Estimates, from a fitted model

ML-estimated thermal conductivity [W/mK]
NaAlS2 3.18
Cu3SiSb7 2.32
Cd0.97Cu0.03O (Fm-3m) 6.2
AlSi1.95Ge0.05HO6 (P-1) 4.60
Mg3Si2Te6 1.94
ZrFeSb 9.2
LaMo6O8 3.10
Ca3.76Nd0.24Bi3 (I-43d) 0.72